| compound | symmetry | system | functional | remark | result |
|---|---|---|---|---|---|
| bilayer TiNbSe4 | - | - | ML-r²SCAN+rVV10 | this method failed a lab check | work of separation 0.356 J/m² |
| C2 Ni1 Zr1 | R-3m | - | ML-PBEsol+SOC | - | phonon-limited resistivity at 300 K 41.6 μΩ cm |
| RbMgSb | P4/nmm | O on Sb's site | ML-r²SCAN+rVV10 with HSE06 band edges | further charges may be stable | transition level above valence band (+1/0) 1.11 eV |
| Hf(0001) deposited on BiOCl(001) | - | - | ML-r²SCAN+rVV10 with HSE06 band edges | - | electron barrier 0.08 eV |
| cubic K<sub>2</sub>O(110) grown on hexagonal MoS<sub>2</sub>(0001) | - | - | ML-r²SCAN+rVV10 with HSE06 band edges | - | valence offset (film less substrate) 0.38 eV |
| amorphous Si69Al16Ac15 oxide | - | - | ML-r²SCAN | a learned potential made the glass | static dielectric constant 6.47 |
| O6 Se1 Sr1 Zr1 | P312 | - | ML-r²SCAN | - | electronic permittivity 3.56 |
| Ca2 Ga1 Sc9 | Cmmm | - | ML-r²SCAN | - | plasma frequency 1.50 eV |
| Al1 In1 Sb2 | R3m | Mn substitutional on In | ML-r²SCAN+rVV10 with HSE06 band edges | further charges may be stable | transition level above valence band (+1/0) 0.01 eV |
| Ca3 Ga6 Mg1 O14 | Cm | - | ML-HSE06 | - | formation energy -2.23 eV per atom |
| Co1 Li2 O3 | Fddd | Li vacancy | ML-r²SCAN with HSE06 band edges | further charges may be stable | transition level above valence band (0/-1) 0.77 eV |
| tetragonal BaO<sub>2</sub>(001) covered by monoclinic HfSe<sub>3</sub>(001) | - | - | ML-r²SCAN+rVV10 | this method failed a lab check | work of separation 0.34 J/m² |